Estimated by a model fitted to DFT

cubic MgPd (111)/orthorhombic RuB2 (001) by ML-estimated r2SCAN+rVV10 -> work of separation per unit area 3.07 J/m²
tetragonal MgF2 (110)/cubic KBr (110) by ML-estimated r2SCAN+rVV10 -> work of separation per unit area 0.65 J/m²
Pm-3m ZrRu(100) on Pa-3 RuTe2(100) by ML-estimated r2SCAN+rVV10 (remark: this method failed a lab check: work of separation) -> work of separation per unit area 2.88 J/m²
rhombohedral RbTmS2 (0001)/orthorhombic BaZnOS (110) by ML-estimated r2SCAN+rVV10 -> work of separation per unit area 0.65 J/m²
tetragonal Mo2B (101)/hexagonal Re (10-10) by ML-estimated r2SCAN+rVV10 -> work of separation per unit area 5.98 J/m²
P63/mmc Hf(10-11) on P42/mnm TaO2(100) by ML-estimated r2SCAN+rVV10 -> work of separation per unit area 2.83 J/m²
I4/mcm Zr2Ni(211) on Fm-3m RbCl(100) by ML-estimated r2SCAN+rVV10 (remark: this method failed a lab check: work of separation) -> work of separation per unit area 0.57 J/m²
orthorhombic SrCaSn (100)/orthorhombic ZnGeN2 (100) by ML-estimated r2SCAN+rVV10 -> work of separation per unit area 1.83 J/m²
tetragonal RuO2 (110)/cubic Th (111) by ML-estimated r2SCAN+rVV10 -> work of separation per unit area 5.23 J/m²
monoclinic Nb2O5 (100)/SnSe (100) [Pnma] by ML-estimated r2SCAN+rVV10 -> work of separation per unit area 0.37 J/m²
orthorhombic SrY2O4 (001)/rhombohedral AlF3 (01-12) by ML-estimated r2SCAN+rVV10 -> work of separation per unit area 1.28 J/m²
hexagonal Mo2GaC (0001)/orthorhombic CoB (001) by ML-estimated r2SCAN+rVV10 -> work of separation per unit area 6.36 J/m²
Mo (110) bonded to YSi (010) (CrB type) by ML-estimated r2SCAN+rVV10 (remark: this method has passed no lab check, and failed one on pairs that react) -> interface separation energy 2.84 J/m²
orthorhombic CaAg (001)/cubic ThRh3 (100) by ML-estimated r2SCAN+rVV10 -> work of separation per unit area 3.2 J/m²
Nb (110) bonded to Mo-terminated Mo3Si (110) (A15 type) by ML-estimated r2SCAN+rVV10 (remark: this method has passed no lab check, and failed one on pairs that react) -> interface separation energy 4.67 J/m²
cubic HfW2 (110)/tetragonal V5Si3 (110) by ML-estimated r2SCAN+rVV10 -> work of separation per unit area 5.29 J/m²